These calculated values have been blurred a little, so none is exact

Q: What does approximate HSE06 give for a nitrogen substitutional on oxygen adjacent to an yttrium substitutional on hafnium (N_O–Y_Hf) in ferroelectric orthorhombic HfO₂?
A: The pairing energy for Fermi level at the conduction band minimum (energy released on pairing) is -0.09 eV.